Q: What does ML-r²SCAN give for tetragonal Ti2IrAg in P4/mmm, tetragonal?
A: The smallest intraband plasma frequency is 3.3 eV.

Task: estimate the ML-r²SCAN result for monoclinic La3Sc7Ir4 in C2/m, monoclinic.
Answer: smallest intraband plasma frequency 1.7 eV

Task: estimate the ML-r²SCAN result for monoclinic Ca2NbSi2 in C2/m, monoclinic.
Answer: smallest intraband plasma frequency 1.2 eV

Q: What does ML-r²SCAN give for Y3Co13B2 in P6/mmm?
A: The smallest intraband plasma frequency is 2.7 eV.

Task: estimate the ML-r²SCAN result for LaAu2Al in P-6m2.
Answer: smallest intraband plasma frequency 3.8 eV

Task: estimate the ML-r²SCAN result for hexagonal Tm in P6_3/mmc, hexagonal.
Answer: smallest intraband plasma frequency 3.1 eV

Q: What does ML-r²SCAN give for Ti5Se7O in C2/m?
A: The smallest intraband plasma frequency is 0.7 eV.

Q: What does ML-r²SCAN give for rhombohedral AlIn10Ga4CuSi4 in R32, rhombohedral?
A: The smallest intraband plasma frequency is 3.8 eV.

Task: estimate the ML-r²SCAN result for tetragonal NbRh2Cu in P4/mmm, tetragonal.
Answer: smallest intraband plasma frequency 3.3 eV

Task: estimate the ML-r²SCAN result for trigonal YSc4GeSb3P in P3m1, trigonal.
Answer: smallest intraband plasma frequency 2.1 eV

Q: What does ML-r²SCAN give for Ta8FeHf2 in C2/m?
A: The smallest intraband plasma frequency is 3.0 eV.

Q: What does ML-r²SCAN give for trigonal Y3Fe2Pd3W2 in P3m1, trigonal?
A: The smallest intraband plasma frequency is 1.6 eV.

Task: estimate the ML-r²SCAN result for hexagonal ScCd3 in P6_3/mmc, hexagonal.
Answer: smallest intraband plasma frequency 4.2 eV

Q: What does ML-r²SCAN give for Sr11Al5In5Ir in Amm2?
A: The smallest intraband plasma frequency is 1.2 eV.

Task: estimate the ML-r²SCAN result for CsNb2Ag2Se2 in P63/m.
Answer: smallest intraband plasma frequency 0.6 eV

Q: What does ML-r²SCAN give for rhombohedral Li2La2Co15 in R-3m, rhombohedral?
A: The smallest intraband plasma frequency is 3.0 eV.

Task: estimate the ML-r²SCAN result for orthorhombic Pt2HfSi in Cmcm, orthorhombic.
Answer: smallest intraband plasma frequency 2.8 eV

Q: What does ML-r²SCAN give for tetragonal Sr2Y5Al6Au8 in P4/mbm, tetragonal?
A: The smallest intraband plasma frequency is 2.1 eV.

Task: estimate the ML-r²SCAN result for monoclinic MgGaSn4 in P2_1/c, monoclinic.
Answer: smallest intraband plasma frequency 5.1 eV

Q: What does ML-r²SCAN give for rhombohedral Zr2NbMn9 in R-3m, rhombohedral?
A: The smallest intraband plasma frequency is 1.1 eV.

Q: What does ML-r²SCAN+rVV10 give for monoclinic Tb5Ce4GaTeSe8 in P2/m, monoclinic?
A: The smallest intraband plasma frequency is 2.5 eV.

Task: estimate the ML-r²SCAN result for GaCu8 in I4/mmm.
Answer: smallest intraband plasma frequency 7.7 eV

Task: estimate the ML-r²SCAN result for monoclinic TaMnSi2 in P2_1, monoclinic.
Answer: smallest intraband plasma frequency 1.6 eV

Task: estimate the ML-r²SCAN result for monoclinic Sr3InV3 in C2/m, monoclinic.
Answer: smallest intraband plasma frequency 0.9 eV